Calculated results with some random noise added

ferroelectric orthorhombic hafnium(IV) oxide, lanthanum–tantalum complex (LaHf–TaHf) by approximate HSE06 => transition level below conduction band (+1/0) 5.24 eV